A machine-learned model estimated all of the following values to approximate the stated functional; they are not calculations or measurements. Some random noise has been added.

ML-estimated r²SCAN+rVV10 predicts the impurity-modified work of separation for the Pd(001)/TiN(001) interface after the addition of a sheet density of 5.6e14 B atoms per cm² (remark: this method has passed no lab check, and failed one on pairs that react) to be 2.33 J/m².
We report the ML-estimated r²SCAN+rVV10 film-substrate work of separation (including relaxation, with the impurity remaining on the surface where it is more stable) for a layer of Ru(0001) on a substrate of β-silicon nitride-type Si<sub>3</sub>N<sub>4</sub>(10-10) with O at a dose of 1.0e15 cm^-2 sandwiched between them (remark: this method failed its lab check) as 1.7 J/m².
For the work of separation (relaxed, with the impurity staying on whichever surface gives the lower energy) of the interface between La(111) and VB(101) containing Mn impurities at 9.9e14 cm⁻² (remark: not checked against measurements), ML-estimated r2SCAN meta-GGA yields 2.91 J/m².
For Rh(111) in contact with SrHfO<sub>3</sub>(001) across an interface containing B at 0.20 monolayer coverage (remark: not checked against measurements), we find the ML-estimated r2SCAN meta-GGA relaxed adhesion energy (work per area to split the interface, minimized over which surface keeps the impurity) to be 1.53 J/m².
Here the relaxed separation energy per unit area for Pb(111)/Ti-terminated Ti<sub>5</sub>Si<sub>3</sub>(10-11) with an amount of S equivalent to 1.25 ML between film and substrate (remark: this method has passed no lab check, and failed one on pairs that react) is given by ML-estimated r²SCAN+rVV10 as about 0.89 J/m².
Based on ML-estimated r²SCAN+rVV10, the relaxed separation energy per unit area for Sn(100) on C49-type TiSi<sub>2</sub>(001) with a sheet density of 5.3e14 Si atoms per cm² where the two meet (remark: this method has passed no lab check, and failed one on pairs that react) is estimated at 1.24 J/m².
With ML-estimated r²SCAN+rVV10, the impurity-modified work of separation for the Cu(111)/ZrC(001) junction incorporating 9.0 Cl atoms per square nanometre (remark: this method has passed no lab check, and failed one on pairs that react) is 1.3 J/m².
ML-estimated r²SCAN+rVV10 puts the separation energy per unit area (after relaxation, impurity kept on the side that minimizes the energy) for the Bi(0001)/NiSi(210) interface with a sheet density of 2.1e14 H atoms per cm² (remark: this method has passed no lab check, and failed one on pairs that react) at about 0.9 J/m².
The relaxed separation work for Pt(001) in contact with Re-terminated ReB<sub>2</sub>(0001) across an interface containing Mn at 0.73 monolayer coverage (remark: not checked against measurements), according to ML-estimated r2SCAN meta-GGA, is about 5.1 J/m².
With the ML-estimated r²SCAN+rVV10 functional, the film-substrate work of separation (including relaxation, with the impurity remaining on the surface where it is more stable) for SnO<sub>2</sub>(100) covered first with H at 11.9 atoms per nm² and then with Ag(111) (remark: this method failed a lab check: a work of adhesion's change between two substrates) works out to 0.5 J/m².
Here the interfacial work of separation for an interface holding 0.80 ML of N between Ni(001) and Ta-terminated ε-TaN-type TaN(0001) (remark: this method has passed no lab check, and failed one on pairs that react) is given by ML-estimated r²SCAN+rVV10 as 2.2 J/m².
Applied to corundum-type Al<sub>2</sub>O<sub>3</sub>(0001) covered first with 1/4 ML of H and then with Cu(111) (remark: this method failed a lab check: a work of adhesion's change between two substrates), ML-estimated r²SCAN+rVV10 gives the work of separation as 0.8 J/m².
